At the ML-r2SCAN+rVV10 level, amorphous tantalum-arsenic-selenium (42 at.% Ta, 13 at.% As and 45 at.% Se) (remark: a learned potential made the glass) shows a Young's modulus of 66 GPa.